Estimates, from a fitted model

For each compound: ML-estimated melting point T_m [kelvins]; ML-estimated heat conductivity [W/m·K]
CdK2Br4: 762, 0.76
Nd2SeTe2: 1800, 1.3
H5C6SBr3: 416, 1.9
Er0.85Ho0.15Al2: 1692, 16
CoMn: 1772, 56
Rb2Ag3PdI9: 590, 0.29
Ag2AlNaF6: 955, 1.2
Bi2Mg: 606, 14
Li8RuO6: 1329, 4.4
InW: 1736, 21
GaCoPt2: 1438, 28
Y20Ru11: 1353, 6.1
PTe: 704, 2.8
Sn2Mo: 1492, 6.6
PdSb2Zr: 1490, 13
LiNa2Sb: 1011, 2.3
Co3Ga: 1369, 32
CoK2I4: 707, 0.78
Cr2La3Sb7: 1452, 5.3
BaReS4: 1321, 1.7
CuScTe2: 1395, 2.0
Ta2Nd: 1891, 10
Co5B4: 1616, 14
HfWSi (Ima2): 2803, 17
monoclinic AlSr2H7 (C2/c): 1064, 3.4
InAgI4: 604, 0.41
RhIn2La3O9: 2043, 2.2
TaS12: 560, 2.0
V2Sr: 1272, 7.6
Al13Rb: 952, 46
GeO: 1023, 6.4
TlAlTe2: 1146, 0.61